Read every value below as a machine-learned estimate of what the stated method would give, not as a calculation or measurement. Some random noise has been added.

The ML-estimated hybrid DFT (HSE06) result for the complex binding energy for neutral defects (positive means attraction) of vanadium on La's site next to Zn on Al's site in rhombohedral LaAlO3 (R-3c) is about 3.9 eV.
In the case of a chromium-for-titanium substitution paired with an oxygen vacancy defect in rutile titanium dioxide (#136), the binding energy of the complex (neutral pair from neutral constituents, positive means attraction) from ML-estimated hybrid DFT (HSE06) is 2.1 eV.
ML-estimated hybrid DFT (HSE06) predicts the complex binding energy (sum of the two neutral formation energies minus that of the neutral pair) for the nearest-neighbour configuration of the H adatom and one As atom in place of a host Se atom in single-layer WSe$_2$ to be 2.0 eV.
What does ML-estimated hybrid DFT (HSE06) give for the attachment energy (one extra neutral interstitial joining a neutral cluster, positive if bound) of an interstitial C atom trapped by a monovacancy with one Zn substituted in its first shell in Si-I? 5.71 eV.
If ML-estimated hybrid DFT (HSE06) is used for a N dopant on an O site paired with a S dopant on an O site in α-quartz germanium dioxide (P3_121), the resulting pair binding energy for neutral pair from neutral constituents (energy cost of separating the pair) is 0.2 eV.
For reference, the ML-estimated hybrid DFT (HSE06) binding energy of the complex (neutral defects, isolated defects minus complex) for a vacancy of O next to C on Ti's site in rutile TiO2 (P42/mnm) is about 0.61 eV.
Note that the ML-estimated DFT (r2SCAN) relaxed separation energy per unit area for Ir(111) deposited over an amount of S equivalent to 2/3 ML on TiN(110) (remark: not checked against measurements) is 1.62 J/m².
Within the ML-estimated r²SCAN+rVV10 approximation, the work of separation after relaxation for α-cristobalite-structured SiO$_2$(111) coated with Sn(100), with a sheet density of 3.8e14 Cl atoms per cm² at the boundary (remark: this method failed a lab check: a work of adhesion's change between two substrates) takes the value 0.4 J/m².
In ML-estimated hybrid DFT (HSE06), the E_b (neutral defects, > 0 is attractive) associated with a complex of substitutional Ru and the F interstitial (Ru(Si)–F(i)) in diamond cubic Si is 0.7 eV.
The value we adopt for the ML-estimated DFT (r2SCAN) relaxed separation work of CoAl(110)/C54-structured TiSi$_2$(111) with an amount of Cr equivalent to 1/4 ML between film and substrate (remark: not checked against measurements) is 3.3 J/m².
Question: For the Ir(111)-on-MgWO$_4$(010) interface carrying S impurities at 9.5e14 cm⁻² (remark: not checked against measurements), what is the work of separation (relaxed, with the impurity staying on whichever surface gives the lower energy) in ML-estimated DFT (r2SCAN)? Answer: about 0.09 J/m².
Checked the ML-estimated hybrid DFT (HSE06) binding energy (positive if they attract) (between neutral defects) for Au_i-Cu_i in rutile TiO2 (P42/mnm, tetragonal) and got about 1.5 eV.
The ML-estimated DFT (r2SCAN) number for the work of separation (relaxed separated slabs minus the joined interface, per unit area, with the impurity on its preferred side) of a film of Rh(111) on LiNbO$_3$(11$\bar{2}$0) with 5.7 atoms of S per square nanometre at the interface (remark: not checked against measurements) is about 0.08 J/m².
